Rough figures, taken from calculations and perturbed at random

| Compound | Symmetry | Case | Functional | Remark | Result |
|---|---|---|---|---|---|
| diamond (C) | - | nearest-neighbor pair of a N atom occupying a C site and Mg on the C site | approximate HSE06 | - | binding energy (attraction positive) for Mg_C(-2) + N_C(+1) → Mg_C–N_C(-1) 4.81 eV |
| h-BN | P63/mmc | C_N-V_B pair | approximate HSE06 | C_N–v_B(-3) may not be converged; C_N–v_B can rearrange into a lower defect; v_B can rearrange into a lower defect | binding energy for C_N(-1) + v_B(-2) → C_N–v_B(-3) -0.95 eV |
| diamond-cubic Ge | - | B on the Ge sublattice immediately neighbouring Bi substituting for Ge | approximate HSE06 | - | binding energy when E_F lies at the valence band's top 0.41 eV |
| HfO2 | Pca21 | F migration by the interstitial mechanism, polar orthorhombic, charge -1 | approximate r2SCAN | - | kinetic barrier to long-range diffusion (along [1 0 0]) 0.77 eV |
| 4H-SiC | - | N atom at an interstitial site | approximate HSE06 | N_i can rearrange into a lower defect | E_C − ε(0/-1) 1.26 eV |
| Y2O3 | Ia-3 | interstitial lanthanum diffusion, bixbyite, charge +3 | approximate HSE06 | - | diffusion barrier (in all three dimensions) 1.86 eV |
| α-Al2O3 | - | complex of a C_O substitution and Mg on the Al site | approximate HSE06 | - | energy released by the reaction C_O(-1) + Mg_Al(-1) → C_O–Mg_Al(-2) -1.38 eV |
| wurtzite AlN | - | C_N substitutional defect directly beside the S-on-N substitution | approximate HSE06 | - | Fermi-level-dependent binding energy at mid-gap 0.58 eV |
| zinc-blende GaAs | F-43m | copper atom occupying a gallium site next to substitutional tellurium on the arsenic sublattice | approximate HSE06 | - | distance of the 0/-1 level below the conduction band 0.71 eV |
| monoclinic ZrO2 | P21/c | Al on Zr's site next to interstitial H | approximate HSE06 | - | 0/-2 thermodynamic level (from VBM) 3.47 eV |
| MgO | Fm-3m | B_Mg substitution next to a Ti atom occupying a Mg site | approximate HSE06 | B_Mg–Ti_Mg can rearrange into a lower defect | binding energy of the pair in charge state +2 0.14 eV |
| HfZrO4 | Pc | Ta_Hf-V_Zr complex, an ordered alloy | approximate HSE06 | Ta_Hf–v_Zr can rearrange into a lower defect; v_Zr can rearrange into a lower defect | binding energy (positive if they attract) (Fermi level at mid-gap) 0.79 eV |
| zinc-blende InP | - | Mg on In's site next to Si on In's site | approximate HSE06 | - | binding energy (positive if they attract) (Fermi level at the valence band's top) 0.29 eV |
| bixbyite In2O3 | - | Mo replacing an In atom paired with interstitial O | approximate HSE06 | - | +1/0 ionization level above the VBM 1.82 eV |
| wurtzite GaN | - | first-neighbour pair formed by C at a site normally held by N and a vacant Ga site | approximate HSE06 | C_N–v_Ga(+4) can rearrange into a lower defect; C_N–v_Ga(+2) can rearrange into a lower defect; C_N–v_Ga can rearrange into a lower defect | energy of the +4/+2 transition below the conduction band bottom 2.85 eV |
| zircon, ZrSiO4 | - | P on Si's site next to interstitial H | approximate HSE06 | - | ε(+2/0) − E_V 4.41 eV |
| bulk 2H-WSe2 | - | Mo on W's site next to O on Se's site | approximate HSE06 | - | binding energy evaluated at the valence band's top -0.11 eV |
| Si | - | W atom at an interstitial site, q = 0, diamond-cubic | approximate r2SCAN | At the highest saddle the closed shell isn't the lowest electronic state; If the spin changes on the way, to 2 unpaired electrons, the barrier in r2SCAN could be as low as 2.33 eV; If the spin changes on the way, to 2 unpaired electrons, the barrier in HSE06 could be as low as 2.27 eV; If the spin changes on the way, to 4 unpaired electrons, the barrier in r2SCAN in the smaller cell could be as low as 2.49 eV | migration barrier (in all three dimensions) 2.54 eV |
| litharge-type SnO | - | In_Sn-V_Sn complex | approximate HSE06 | - | neutral complex dissociation energy 0.26 eV |
| wurtzite BeO | - | F occupying one O site and a vacancy left by a missing O atom side by side | approximate HSE06 | - | binding energy at E_F = the valence band's top -1.28 eV |
| α-quartz SiO2 | - | first-neighbour pair formed by a single S atom replacing O and Mg on the Si sublattice | approximate HSE06 | Mg_Si–S_O(+3) has rearranged away from the named sites; Mg_Si–S_O(+3) may not be converged; the host may rearrange around Mg_Si–S_O(+3) | energy of the +3/+2 transition above the valence band top 0.89 eV |
| hexagonal GeO2 | - | Mg replacing a Ge atom | approximate HSE06 | the host may rearrange around Mg_Ge(+1); the host may rearrange around Mg_Ge(+2) | +2/+1 level relative to the VBM 0.57 eV |
| zinc-blende GaSb | - | vacancy on the Sb sublattice and Zn at a site normally held by Ga on neighbouring sites | approximate HSE06 | - | (+2/0) level measured from the valence band maximum -0.49 eV |
| Si2N2O | Cmc21 | complex of substitutional Al on the Si sublattice and a missing N atom | approximate HSE06 | Al_Si–v_N can rearrange into a lower defect; v_N can rearrange into a lower defect | stabilization energy of the pair in Al_Si(-1) + v_N(-1) → Al_Si–v_N(-2) -0.52 eV |
| SiGe, ordered as zinc blende (the real alloy is random) | - | phosphorus atom occupying a germanium site next to phosphorus replacing a germanium atom | approximate HSE06 | P_Ge–P_Ge can rearrange into a lower defect | thermodynamic +2/+1 level above the valence band 0.72 eV |
| BAs | - | 0 state of diffusing S interstitials, zinc-blende | approximate r2SCAN | - | migration enthalpy (in all three dimensions) 1.38 eV |
| rhombohedral LaAlO3 | R-3c | one H atom in an interstitial position and the N-on-O substitution side by side | approximate HSE06 | - | binding energy evaluated at mid-gap 1.38 eV |
| ZnTe | F-43m | complex of N substituting for Te and a vacancy on the Zn site | approximate HSE06 | N_Te–v_Zn can rearrange into a lower defect | binding energy of the neutral pair 0.37 eV |
| zinc-blende CdTe | - | nearest-neighbor pair of Na substituting for Cd and Ag substituting for Cd | approximate HSE06 | - | binding energy in the neutral charge state 0.52 eV |
| InGaZnO4 | P2/m | tungsten substituting for indium beside a tin atom occupying a gallium site, an ordered alloy | approximate HSE06 | Sn_Ga–W_In(+2) can rearrange into a lower defect | binding energy (positive if they attract) (between neutral defects) -0.1 eV |